CsMgSb in P4/nmm, No. 129
functional: ML-r²SCAN
bulk modulus K: 19.0 GPa

Cu₅Mg₂Sc in P4/mmm, No. 123
functional: ML-r²SCAN
ħω_p: 5.81 eV

W5Se4 in I4/mmm, (301) surface
functional: ML-r²SCAN
WF: 4.22 eV

Bi(0001) on TiO2-ended SrTiO3(001) (cubic perovskite structure)
functional: ML-r2SCAN+rVV10 with HSE06 band edges
ΦBn: 0.77 eV

AlB₂O₆Sb in C2/c, No. 15, (111̄) surface plane
functional: ML-r²SCAN
γ_surf: 0.45 J/m2

interface of β-Ga₂O₃ with β-Al₀.₅In₀.₅GaO₃ grown on β-Ga₂O₃(001)
functional: an ML model of a dielectric-dependent hybrid+SOC
remark: this method failed a lab check
conduction band offset (β-Al₀.₅In₀.₅GaO₃ relative to β-Ga₂O₃): -0.04 eV

interface of Zn₀.₁₂₅Cd₀.₈₇₅S₀.₁₈₇₅Se₀.₅Te₀.₃₁₂₅ with In₀.₈₁₂₅Al₀.₁₈₇₅As₀.₆₈₇₅P₀.₃₁₂₅ grown on InP(001)
functional: ML-HSE06+SOC
remark: this method failed a lab check
valence band offset (Zn₀.₁₂₅Cd₀.₈₇₅S₀.₁₈₇₅Se₀.₅Te₀.₃₁₂₅ relative to In₀.₈₁₂₅Al₀.₁₈₇₅As₀.₆₈₇₅P₀.₃₁₂₅): -0.15 eV

Ba(110) on SnO2(101) (rutile structure)
functional: ML-r2SCAN+rVV10
remark: this method failed a lab check
work of separation: 2.94 J/m2

CdK₂Se₄Si in C2/m, No. 12
functional: ML-HSE06+D3
predicted band gap: 3.06 eV

Ge₂₇Se₂₈Sn₁₃Te₃₂ glass
functional: ML-r²SCAN
remark: a learned potential made the glass
low-frequency dielectric constant: 26.8

K2PdClF3 in P61
functional: ML-r²SCAN
remark: without LO-TO splitting
top zone-centre optical mode: 509 cm-1

LaSi₂Ti₂ in I4/mmm, No. 139, (001) surface plane
functional: ML-r²SCAN
WF: 2.21 eV